Estimates, from a fitted model

Columns: ML-estimated band gap energy [eV]; ML-estimated mean atomic volume [Å³]; ML-estimated static relative permittivity
hexagonal Bi3BTeO8.82S0.18 (#173): 2.96 14.35 28.8
AgAs2Cs2: 1.21 35.5 11.2
ZrSe1.25Te0.75: 0.56 26.7 36.4
Cd0.51Zn0.49SiN2: 3.63 11.14 10.2
cubic Rb2SnBr5.6I0.4 (#225): 2.40 35.0 8.0
POsO: 1.66 12.22 17.9
La3YbSe6: 1.16 26.9 20.9
MnCdCu2Te4: 0.80 27.7 11.4
EuBiTe2O9: 3.06 13.68 15.4
MnIn0.8Ga0.2AlTe4: 1.65 32.1 11.3
Sc(CuS)3: 1.14 16.47 16.5
Ba4P2Te: 1.20 36.6 21.8
NaBe4As3: 1.36 16.12 14.2
monoclinic RbNi4(BO3)3 (#13): 3.42 10.78 7.0
AgFe(SO4)2: 2.16 12.48 9.1
Ga0.1Al0.9Sb0.3As0.7: 1.72 24.4 11.3
Cu2NiSnTe4: 0.57 26.3 15.2
As0.15Ga0.85Te: 1.09 29.3 13.3
Ni0.91Zn0.19In1.8Ge0.1O4: 3.16 11.81 13.7
BaIrH5.98Ag0.02O6 (P21/c): 1.68 10.11 8.7
Ce2NBr0.1Cl2.9: 3.26 23.9 11.1
As2Hg2S5 (P21): 2.12 23.5 21.8
In1.71Ga0.29HgSe4: 1.48 27.6 13.3
Cs2BaCr2O8: 2.81 18.21 9.9